Properties predicted by machine learning for known or invented materials (not calculations)

## KMnBr3 [R-3]
ML-r2SCAN+U+rVV10 results
DOS effective mass md* of the conduction band: 7.4 m₀

## Mg3Be3NiHg9O16 [C2]
ML-r2SCAN+rVV10 results
DOS effective mass md* of the conduction band: 0.53 m₀

## C5H6OCr [P2_12_12_1]
ML-r2SCAN+rVV10 results
DOS effective mass md* of the conduction band: 9.9 m₀

## Ge2H14Ir2O6As2 [P2_1/c]
ML-r2SCAN+rVV10 results
DOS effective mass md* of the conduction band: 3.6 m₀

## Cu5Rh2O2(PO4)4 [C2]
ML-r2SCAN+U results
DOS effective mass md* of the conduction band: 9.9 m₀

## SrPbHgO2I2 [Cm]
ML-r2SCAN+rVV10 results
DOS effective mass md* of the conduction band: 1.25 m₀

## MoPdCl6 [C2/c]
ML-r2SCAN+U+rVV10 results
DOS effective mass md* of the conduction band: 5.8 m₀

## CuSnYO6 [P-31c]
ML-r²SCAN results
DOS effective mass md* of the conduction band: 12.0 m₀

## B32H22Br2N2O4Pd [P-1]
ML-r2SCAN+rVV10 results
DOS effective mass md* of the conduction band: 8.4 m₀

## AgBeF3 [C2/c]
ML-r²SCAN results
DOS effective mass md* of the conduction band: 0.65 m₀

## C11H10CuTa4O5 [P-1]
ML-r2SCAN+rVV10 results
DOS effective mass md* of the conduction band: 9.0 m₀

## NiFe2V3(NbO4)6 [P1]
ML-r2SCAN+U results
DOS effective mass md* of the conduction band: 9.4 m₀

## C18H17F3P2 [P-1]
ML-r2SCAN+rVV10 results
DOS effective mass md* of the conduction band: 5.8 m₀

## HThBr6 [P-1]
ML-r2SCAN+rVV10 results
DOS effective mass md* of the conduction band: 9.0 m₀

## Na2W4O13 [P-1]
ML-r²SCAN results
DOS effective mass md* of the conduction band: 3.2 m₀

## C4H14Br4N2Sc [P-1]
ML-r2SCAN+rVV10 results
DOS effective mass md* of the conduction band: 14.0 m₀

## LaVO4 [Cmc2_1]
ML-r²SCAN results
DOS effective mass md* of the conduction band: 5.2 m₀

## Sr3BaNp2N6 [P1]
ML-r²SCAN results
DOS effective mass md* of the conduction band: 4.2 m₀

## Ag3PbP7 [P2_1/m]
ML-r²SCAN results
DOS effective mass md* of the conduction band: 0.64 m₀

## CaAl2O4 [P4/mbm]
ML-r2SCAN+rVV10 results
DOS effective mass md* of the conduction band: 0.45 m₀

## RaCa2Se3 [P-3m1]
ML-r2SCAN+rVV10 results
DOS effective mass md* of the conduction band: 0.96 m₀

## Sn2CaAl2P4 [C2/m]
ML-r2SCAN+rVV10 results
DOS effective mass md* of the conduction band: 0.75 m₀

## Eu5ScN4Cl6 [C2/c]
ML-r²SCAN results
DOS effective mass md* of the conduction band: 7.8 m₀

## Al2SF4 [R-3m]
ML-r2SCAN+U results
DOS effective mass md* of the conduction band: 0.59 m₀

## S8H4FW3O3 [P-1]
ML-r2SCAN+rVV10 results
DOS effective mass md* of the conduction band: 3.7 m₀

## Sr3CdNb2O9 [P-3m1]
ML-r2SCAN+U results
DOS effective mass md* of the conduction band: 2.34 m₀

## NiHfCaS3 [Cmcm]
ML-r2SCAN+rVV10 results
DOS effective mass md* of the conduction band: 1.32 m₀

## KCsI2 [P4/mmm]
ML-r2SCAN+rVV10 results
DOS effective mass md* of the conduction band: 0.36 m₀

## Sb2FeCoO6 [C2/c]
ML-r2SCAN+U results
DOS effective mass md* of the conduction band: 5.2 m₀

## Rb3CeP2S6 [C2/m]
ML-r2SCAN+rVV10 results
DOS effective mass md* of the conduction band: 12.3 m₀

## Si20H22C9N7O4F3 [P-1]
ML-r2SCAN+rVV10 results
DOS effective mass md* of the conduction band: 2.44 m₀

## RbYVBr6 [P-31c]
ML-r2SCAN+U+rVV10 results
DOS effective mass md* of the conduction band: 9.6 m₀